{"compound": "LaTiSbO6", "space_group": "P-31c", "method": "ML-r2SCAN meta-GGA", "density of states effective mass for electrons [m0]": 2.7}
{"compound": "tetragonal Mg4In2P", "space_group": "I4_1/amd", "method": "ML-r2SCAN meta-GGA", "Young's modulus [GPa]": 73}
{"compound": "monoclinic Ba2SiTe2Se2", "space_group": "P2_1/m", "method": "ML-HSE06 hybrid DFT", "predicted SOC-corrected band gap [eV]": 2.11}
{"compound": "I4/mmm MoSi2(110) on Aea2 Si2CN4(100)", "method": "ML-r²SCAN+rVV10", "interface dipole potential [eV]": -0.86}
{"compound": "orthorhombic HoAgS2", "space_group": "P2_12_12_1", "method": "ML-r2SCAN meta-GGA", "valence-band Fröhlich constant": 1.67}
{"compound": "Rb2Li2PbI3Br5", "space_group": "P-1", "method": "ML-r²SCAN+rVV10", "formation energy E_f calculated with spin–orbit coupling (SOC) [eV atom⁻¹]": -1.27}
{"compound": "tetragonal Y7Sc14TePt2", "space_group": "P4/mmm", "method": "ML-r2SCAN meta-GGA", "V/N [Å^3/atom]": 26.1}
{"compound": "tetragonal LaSnPt3", "space_group": "I4mm", "method": "ML-r2SCAN meta-GGA", "B/G": 3.39}
{"compound": "triclinic Co4C2S", "space_group": "P-1", "method": "ML-r2SCAN meta-GGA", "reflectance (λ = 450 nm) [%]": 48.4}
{"compound": "La4SnSe2S", "space_group": "P2/m", "method": "ML-r²SCAN+rVV10", "ρ × λ (worst axis) [×10⁻¹⁶ Ω m²]": 29.4}
{"compound": "orthorhombic Ga3PSe3", "space_group": "Pmn2_1", "method": "ML-r²SCAN shifted to the HSE06 gap", "predicted absorption onset energy minus bandgap [eV]": 0.651}
{"compound": "monoclinic Rb2TlMo3F12", "space_group": "C2/m", "method": "ML-r²SCAN+U shifted to the HSE06 gap", "energy at which direct absorption first reaches 10 per micrometre [eV]": 5.61}